Machine-learning estimates for possibly hypothetical materials:

Pt (platinum), dilute-limit Ga incorporation by ML-DFT-r2SCAN -> dissolution energy from the elemental solute -1.84 eV
Pt2Ni3Zn4 [No. 12] by ML-DFT-r2SCAN -> bulk elastic modulus 182 GPa
interface between a-Si0.7B0.3O1.85 and GaN by ML-r2SCAN with hybrid band edges (remark: a learned potential made the glass; this method failed a lab check) -> electron barrier height 4.30 eV
Rb3CaY3Te7 [R3m] by ML-r2SCAN+rVV10 -> formation enthalpy -1.67 eV atom⁻¹
EuSi2 deposited on InAlP2(110) by ML-DFT-r2SCAN -> interfacial energy γ -0.08 J/m2
CsK2O(NO2) [No. 108] by ML-DFT-HSE06 -> estimated band gap E_g 1.27 eV
AgNW2O8 [No. 12], silver diffusing interstitially, ion charge: 1, path: the easiest by ML-HSE06 on a learned potential's paths -> migration energy 0.69 eV
NbFeCoIn [No. 216], (211) face by ML-DFT-r2SCAN -> surface formation energy 2.22 J/m2